compound; space group; functional; remark; result
tetragonal AlAuPd2; P4/nmm, tetragonal; ML-r2SCAN; -; maximum plasma energy ħω_p 6.8 eV
Fe(110) on NbB(010); -; ML-r2SCAN+rVV10; this method failed a lab check; work of adhesion (capped at twice the metal surface energy) 4.5 J/m^2